Q: What does ML-r²SCAN+rVV10 with HSE06 band edges give for PtSn2(111) (Fm-3m) on strontium manganite (111) (Pm-3m) (remark: this method failed a lab check)?
A: The barrier height ΦBn is 0.26 eV.